This document contains no calculations or measurements, only machine-learned estimates of what each named method would give. Some random noise has been added.

The neutral-interstitial binding energy for a complex of one vacancy and one In on adjoining lattice sites in α-Ge with an extra Ag atom between lattice sites attached, according to ML-estimated HSE06, is 2.76 eV.
Note on Cu on Ge's site next to Ru on Ge's site in diamond-cubic Ge (Fd-3m): pairing energy for neutral pair from neutral constituents (> 0 is attractive) with ML-estimated HSE06 is about 0.3 eV.
Modelling S on Ge's site next to interstitial Na in zinc-blende SiGe (F-43m, an ordered alloy) with ML-estimated HSE06, one finds that the binding energy for neutral defects (positive if bound) is 0.80 eV.
Note on the Mo_i defect bound to a vacant site bordered by three Ge in substitutional positions in diamond cubic Si (Fd-3m): trap binding energy (last interstitial only, all species neutral, positive if trapped) with ML-estimated HSE06 is about 3.0 eV.
